Surrogate-model predictions

Crystal, Theory, Remark, Ideal work of separation [J/m²]
B2 YAg(111) grown on cubic BeSe(110), surrogate r2SCAN+rVV10, this method failed a lab check: work of separation, 1